{"compound": "PuI2", "space_group": "Pmmm", "method": "ML-r²SCAN+U+rVV10", "single-crystal elastic constant C12 [GPa]": 13}
{"compound": "Mg5ScZn7Cu7", "space_group": "R3", "method": "ML-r2SCAN meta-GGA", "crystallographic density Dx [g cm⁻³]": 5.99}
{"compound": "K3CuNp2S6", "space_group": "C2/m", "method": "ML-r²SCAN+rVV10", "density-of-states mass md* for holes [m₀]": 7.5}
{"compound": "Pr6Zn15Os2Pd3", "space_group": "P-421m", "method": "ML-r2SCAN meta-GGA", "N(EF) including spin-orbit coupling [per eV per atom]": 0.457}
{"compound": "Amm2 BaTiO3(010) on P-3m1 Ba5Nb4O15(0001)", "method": "ML-r²SCAN+rVV10", "minimum atom–atom distance between film and substrate [Å]": 2.58}
{"compound": "Cu2Mg3Sn(SeO4)6", "space_group": "P1", "method": "ML-r²SCAN+U", "energy distance to the next-lowest conduction band with the same spin orientation [eV]": 1.74}
{"compound": "Tl2Ge2S5", "space_group": "C2/c", "method": "ML-r²SCAN+rVV10 shifted to the HSE06 gap", "birefringence at 589 nm": 0.100}
{"compound": "BaSrY3Sc3Zn8", "space_group": "P-1", "method": "ML-r2SCAN meta-GGA", "Re εr at 633 nm wavelength": -0.5}
{"compound": "SrBa2", "space_group": "Immm", "method": "ML-r2SCAN meta-GGA", "lowest plasmon excitation energy [eV]": 5.7}
{"compound": "MgIn2SnI4Br2", "space_group": "R3", "method": "ML-r²SCAN+SOC", "CB spin-splitting coefficient α [eV Å]": 0.2612}
{"compound": "Tb3GaO6", "space_group": "Cmc21", "system": "at 300 K", "method": "ML-r2SCAN meta-GGA", "percent of lattice heat conduction due to interband phonon tunneling": 6.3}
{"compound": "Na3Cr2US6", "space_group": "C2/m", "method": "ML-r2SCAN meta-GGA", "estimated fundamental gap including spin–orbit effects [eV]": 0.03}
{"compound": "C10H9NbO5S", "space_group": "P-1", "method": "ML-r²SCAN+rVV10", "cohesive energy [eV/atom]": 5.21}
{"compound": "TmPaO4 (010)", "space_group": "P2/c", "system": "from the bulk band edges", "method": "ML-r2SCAN meta-GGA", "remark": "4f levels left out", "electron affinity (EA) [eV]": 3.85}
{"compound": "YPd4Pb3", "space_group": "P4332", "method": "ML-r2SCAN meta-GGA", "DOS at the Fermi level [per eV per atom]": 0.403}
{"compound": "Rb2CuPoCl6", "space_group": "C2/m", "method": "ML-r²SCAN+rVV10", "energy separation to the next valence band of the same spin [eV]": 0.517}
{"compound": "Sr2YVO6", "space_group": "C2/m", "method": "ML-r²SCAN+U shifted to the HSE06 gap", "direct-transition absorption coefficient α(589 nm) [per μm]": 0.0}
{"compound": "BaAgAl3", "space_group": "I4mm", "method": "ML-r2SCAN meta-GGA", "lowest plasmon excitation energy [eV]": 11.4}
{"compound": "GdBiFe2O6", "space_group": "Pm", "method": "ML-r2SCAN meta-GGA", "max. phononic bandgap width [cm-1]": 11}
{"compound": "amorphous Al38Hf32La30 oxynitride with 50% N", "method": "ML-r²SCAN+rVV10", "remark": "a learned potential made the glass", "average bond length d_avg [Å]": 2.191}
{"compound": "CoGa2TiS6", "space_group": "R3", "system": "calculated at 300 K", "method": "ML-r²SCAN+U", "phonon thermal diffusivity [mm²/s]": 1.63}
{"compound": "Mg2PdSi2", "space_group": "C2/m", "method": "ML-r2SCAN meta-GGA", "T_lum (film thickness 10 nm) [%]": 25.5}
{"compound": "film of I4/mcm Ta2B (001) on Pnma TiSi (110), coincidence cell 2", "method": "ML-r²SCAN+rVV10", "minimum atom–atom distance between film and substrate [Å]": 2.48}
{"compound": "PbPd5Si", "space_group": "P4/mmm", "method": "ML-r2SCAN meta-GGA", "largest principal value of ωp [eV]": 3.64}
{"compound": "Sr2Ca3Sc12Cu3Ni4Ir12", "space_group": "R-3m", "method": "ML-r2SCAN meta-GGA", "N(EF) including spin-orbit coupling [per eV per atom]": 0.364}
{"compound": "SrMoSbO6", "space_group": "P-31c", "method": "ML-HSE06 hybrid DFT", "clamped-ion polarisability [Å³ per formula unit]": 14.8}
{"compound": "Li(NH3)2NH2", "space_group": "C2221", "method": "ML-r²SCAN+rVV10 shifted to the HSE06 gap", "direct-transition absorption coefficient α(589 nm) [per μm]": 0.0}
{"compound": "Ca3Sn2O7", "space_group": "Cmcm", "method": "ML-r2SCAN meta-GGA", "estimated fundamental gap including spin–orbit effects [eV]": 3.38}
{"compound": "TlP2", "space_group": "I4/mcm", "method": "ML-r²SCAN+rVV10", "total density of states (TDOS) at EF [per eV per atom]": 0.310}
{"compound": "Ga4SbSe3", "space_group": "I4/mmm", "method": "ML-r²SCAN+rVV10", "Pugh's ratio B/G": 2.04}
{"compound": "Na3PO3S", "space_group": "R3c", "method": "ML-r²SCAN+SOC", "valence-band spin-splitting coefficient α [eV Å]": 0.0522}
{"compound": "K21TaNbAg7O18", "space_group": "P1", "method": "ML-r2SCAN meta-GGA", "birefringence δ": 0.043}